# ML estimates for materials that may not exist

According to ML-HSE, Al on Ti's site in Ba2TiO4 (P21/c) (remark: further charges may be stable) has a transition level ε(0/-) measured from the VBM of 1.2 eV. According to ML-HSE, Ir on V's site in Sr2V2O7 (C2/m) (remark: further charges may be stable) has a transition level ε(0/-) measured from the VBM of 3.2 eV. At the ML-HSE level, boron substituting for germanium in CoGe3P3 (P21, monoclinic) (remark: further charges may be stable) shows a transition level ε(0/-) measured from the VBM of 0.1 eV. At the ML-DD-RSH-CAM level, nitrogen substituting for selenium in Np3CuSiSe7 (P63, hexagonal) (remark: further charges may be stable) shows a transition level ε(0/-) measured from the VBM of 0.7 eV. According to ML-HSE, N on C's site in C11H13N5 (C2/c) (remark: further charges may be stable) has a transition level ε(0/-) measured from the VBM of 2.0 eV. At the ML-r2SCAN with HSE06 band edges level, nitrogen substituting for oxygen in Ca2Ge3O8 (C2/m, monoclinic) (remark: further charges may be stable) shows a transition level ε(0/-) measured from the VBM of 2.1 eV. At the ML-DD-RSH-CAM level, N on S's site in Cu2HgSiS4 (Pmn21) (remark: further charges may be stable) shows a transition level ε(0/-) measured from the VBM of 1.3 eV. According to ML-r2SCAN+rVV10 with HSE06 band edges, manganese substituting for gallium in ordered Ga0.25Al0.75Sb (P-43m, cubic) (remark: further charges may be stable) has a transition level ε(0/-) measured from the VBM of 0.2 eV. At the ML-HSE level, tungsten substituting for niobium in Ra2GaNbO6 (Fm-3m, cubic) (remark: further charges may be stable) shows a transition level ε(0/-) measured from the VBM of 4.2 eV. According to ML-HSE, lithium substituting for cadmium in ordered CdTe0.5Se0.5 (P-4m2, tetragonal) (remark: further charges may be stable) has a transition level ε(0/-) measured from the VBM of 0.0 eV. At the ML-r2SCAN+rVV10 with HSE06 band edges level, nitrogen substituting for selenium in CaB2Te2Se2 (C2/c, monoclinic) (remark: further charges may be stable) shows a transition level ε(0/-) measured from the VBM of 0.3 eV. At the ML-HSE level, N on O's site in Ba2MgSi2O7 (P-421m) (remark: further charges may be stable) shows a transition level ε(0/-) measured from the VBM of 2.5 eV.